According to ML-r2SCAN+rVV10, AgCuIn2S4 (#121) has a shear modulus of 19 GPa.

According to ML-r2SCAN, RbBe4As3(0 0 1) surface (#123) has a surface energy of 0.4 J/m2.

At the ML-r2SCAN with HSE06's shift level, amorphous Fe49Ba38W13 oxide (remark: a learned potential made the glass; this method failed a lab check) shows an estimated Tauc gap of 4.2 eV.

At the ML-r2SCAN+rVV10 level, Sc2OsAu (Fm-3m) shows an estimated band gap of 0.0 eV.

At the ML-HSE06+SOC level, Si0.09375Ge0.90625/Si0.0625Ge0.9375 on InP(001) (remark: this method failed a lab check) shows an electron barrier from the first layer into the second of 0.0 eV.

At the ML-r2SCAN level, AgSnScO4 (Pmc21) shows a formation energy of -2.2 eV/atom.

At the ML-r2SCAN+rVV10 level, Cu3Au(111) on W2C(101) (ζ-Fe2N structure) (remark: this method failed a lab check) shows a work of separation of 3.2 J/m².

According to ML-r2SCAN, a PbTa/a-HfSiO4 stack (remark: a learned potential made the glass; this method failed a lab check) has an effective work function of 4.4 eV.